These calculated values have been blurred a little, so none is exact

bixbyite indium oxide, O–Zr defect pair (O_{i}–Zr_{In})
functional: approximate HSE06
(-/+) defect level below the bottom of the conduction band: 0.91 eV

corundum (alumina), O–H defect pair (O_{i}–H_{i})
functional: approximate HSE06
(+/2+) defect level below the bottom of the conduction band: 7.26 eV

HfSiO4 (I41/amd), Al on Si's site next to N on O's site
functional: approximate HSE06
remark: Al_Si–N_O(+6) has rearranged away from the named sites; Al_Si–N_O(+6) may not be converged; Al_Si–N_O(+4) has rearranged away from the named sites
(4+/6+) defect level below the bottom of the conduction band: 7 eV

beta-silicon nitride, Si–Si defect pair (Si_{N}–Si_{N})
functional: approximate HSE06
(0/2+) defect level below the bottom of the conduction band: 4.33 eV

4H-silicon carbide, complex of interstitial F and a vanadium dopant on a Si site
functional: approximate HSE06
(-/0) defect level below the bottom of the conduction band: 1.93 eV

hexagonal germanium dioxide, Y–N defect pair (Y_{Ge}–N_{O})
functional: approximate HSE06
remark: N_O–Y_Ge can rearrange into a lower defect
(2-/-) defect level below the bottom of the conduction band: 1.98 eV

wurtzite BeO (P63mc), vacancy of Be next to a vacancy of Be
functional: approximate HSE06
remark: v_Be–v_Be can rearrange into a lower defect
(2-/-) defect level below the bottom of the conduction band: 7.37 eV

molybdenite (molybdenum disulfide) (P63/mmc, hexagonal), vacancy–Se defect pair (V_{S}–Se_{S})
functional: approximate HSE06
remark: Se_S–v_S(-1) has its parts in two layers
(-/0) defect level below the bottom of the conduction band: 1.12 eV